# Properties predicted by machine learning for known or invented materials (not first-principles results)

At the ML-r²SCAN level, MgHf2P3 (P-3m1) shows a plasma frequency of 3.97 eV.
At the ML-r²SCAN level, the (102) surface of AuCu3 (Pmmn) shows a work function of 4.71 eV.
According to ML-RPBE, the (01-12) surface of PtTe (R-3m) has an adsorption energy of H by RPBE of 0.08 eV.
At the ML model of a dielectric-dependent hybrid+SOC level, AgNbO3/LaYO3 on LaAlO3(001) (remark: this method failed a lab check) shows an electron barrier from the first layer into the second of 3.77 eV.
At the ML-r²SCAN+rVV10 level, ordered Ba0.5Ca0.5SeF6 (Cm) shows an electron effective mass of 3.5 m_e.
According to ML-r²SCAN, (Ta2O5)0.444(SiO2)0.496(La2O3)0.06 glass (remark: a learned potential made the glass) has an estimated gap with tail states of 3.82 eV.
At the ML-r²SCAN level, the (130) surface of AlAuSi2 (Cmc21) shows a work function of 4.62 eV.
According to ML-r²SCAN+U, CuMn10O30Sc2Ti5 (P-1) has a hole mass of 6.3 m_e.
According to ML-r²SCAN+rVV10, 1L SnS supported on As(01-12) has a unrelaxed work of separation of 0.41 J/m².
According to ML-r²SCAN, C3GaInTi5 (R3m) has a plasma frequency of 3.54 eV.
According to ML-r²SCAN+rVV10, quasi-harmonic to first order, Ba3GeLaS4Sc (Cmce) has a mean linear thermal expansion at 300 K by r2SCAN of 12.4 10⁻⁶/K.
According to ML-r²SCAN and HSE06, Ag2Zn2Si4O11 (P-1) has an electronic permittivity of 2.79.
At the ML model of the study of a defect (r²SCAN, against HSE06's band edges) level, an interstitial O atom (O_{i}) in RuSi (P213) (remark: further charges may be stable) shows a defect's formation energy in mid-gap, under the growth that favours it of 4.11 eV.
At the ML-r²SCAN+rVV10 level, monolayer ZrSe2 on Ni(111) shows a unrelaxed work of separation of 1.33 J/m².
According to ML-r²SCAN, Pt7PdGe2 (R3m) has a plasma frequency of 4.71 eV.
According to ML-r²SCAN, BaO13Zr6 (P21/m) has a hole mass of 6.4 m_e.